Surrogate-model predictions

{"compound": "Sc₃InN(110) grown on Li(110)", "method": "ML-predicted r2SCAN+rVV10", "interface separation energy [J/m^2]": 1.58}
{"compound": "Ir₂Si(100) grown on Cu₃Ge(001)", "method": "ML-predicted r2SCAN+rVV10", "interface separation energy [J/m^2]": 3.43}
{"compound": "ScAl₃(111) grown on PbClF(001)", "method": "ML-predicted r2SCAN+rVV10", "remark": "this method failed a lab check: work of separation", "interface separation energy [J/m^2]": 0.47}
{"compound": "HfMo₂(111) grown on CaMg₂Sb₂(0001)", "method": "ML-predicted r2SCAN+rVV10", "remark": "this method failed a lab check: work of separation", "interface separation energy [J/m^2]": 2.44}
{"compound": "YB₄(001) grown on BaTe(100)", "method": "ML-predicted r2SCAN+rVV10", "remark": "this method failed a lab check: work of separation", "interface separation energy [J/m^2]": 1.95}
{"compound": "YTaO₄(010) grown on rhombohedral InSe(0001)", "method": "ML-predicted r2SCAN+rVV10", "interface separation energy [J/m^2]": 0.31}
{"compound": "KErS₂(101̄4) grown on InF₃(0001)", "method": "ML-predicted r2SCAN+rVV10", "interface separation energy [J/m^2]": 0.76}
{"compound": "VTc(110) grown on MoSe₂(0001)", "method": "ML-predicted r2SCAN+rVV10", "remark": "this method failed a lab check: work of separation", "interface separation energy [J/m^2]": 1.46}